Estimates, from a fitted model

# ML-estimated Young's modulus [GPa]; ML-estimated thermal conductivity [W/(m K)]; ML-estimated point of fusion [K]
MnCu8O10, 110 3.4 1300
Mn6Co16Ge7, 220 22 1500
Se4TmV, 53 1.6 1400
Ti₀.₇V₀.₃C, 480 27 2900
Er₆Mg₂Ir₆O₂₃, 190 2.9 1900
Sc₂Ir₂O₇, 220 6.7 1900
Nb₄O₃, 290 21 2100
Pd₄Sb₈.₁₄Sn₃.₈₆, 90 18 860
Nb₄.₇₆Co₈.₂₄, 270 15 1700
Ir₅In₃, 200 11 1700
TaC0.882O0.098, 450 29 3500
NbSb3, 150 7.4 1400
V₂Ga₃, 200 5.3 1400
HfTiAlO, 230 20 2100
HoIO₄, 90 1.6 1400
LiCa0.85Sr0.15Bi, 61 1.9 1300
SmNbPd₂O₆, 150 3.1 1800
GdAl₃C₃, 270 12 2100
Nb₄Fe₂Si, 270 7.9 1900
MoS₀.₇₇₁₂Se₀.₁₉₂₈, 110 3.3 1500
Ti₀.₄Ni₂Sn₂.₆, 140 17 1300
MnHIO, 33 2.0 860
SrCo1.37Ni0.63As2, 90 13 1400
NaGeHO3, 58 2.7 900
BrC [P6̄m2], 16 2.8 570
TaFeAs₂O₈ [P4₂/mnm], 110 2.9 1300
Nb₈.₁Co₄.₉, 220 13 1800
Cr0.95Mn0.05N0.97, 420 14 2200
Ga₃Si, 90 36 500
Fe₆O, 180 17 1500
ScAlCu₂, 130 38 1400
Hf₂SiNi₂ [P4₂/mnm], 240 17 2000